Compound, Symmetry, Theory, Longitudinal wave velocity [km s⁻¹]
Zr2Mn5Fe4N2, "I4/mmm, no. 139", ML-r²SCAN, 6.04